At the ML-r²SCAN level, one silicon and one aluminum atom with their lattice sites swapped in YAlSi2 [#71] (charge: 0) shows a swap energy ΔE_swap for two nearby atoms of 0.9 eV.

At the ML-r²SCAN level, a dilute W impurity in palladium shows an E_sol relative to the pure solute element of -0.8 eV.

At the ML-r2SCAN+rVV10 with HSE06 band edges level, potassium bromide (001) covered by rhenium(0001) shows an n-SBH of 2.2 eV.

At the ML-HSE06 level, Sr2CaGe2Te4S2 [#2] shows a predicted VBM–CBM gap of 1.8 eV.

At the ML-r2SCAN+rVV10 with HSE06 band edges level, hafnium(10-11)/HoAuSn(100) (remark: this method failed a lab check; 4f levels left out) shows an n-SBH of 0.2 eV.

According to ML-r2SCAN+rVV10 with HSE06 band edges, platinum(110)/single-layer antimonene (remark: this method failed a lab check) has an n-SBH of 1.0 eV.

At the ML-r2SCAN+rVV10 level, CuZnNdSi3S3 [#12] (remark: 4f levels left out) shows a predicted VBM–CBM gap of 0.2 eV.

At the ML-r²SCAN level, a (012)-oriented Sc2ZrNbReOs3 surface [#25] shows a surface formation energy of 2.8 J/m².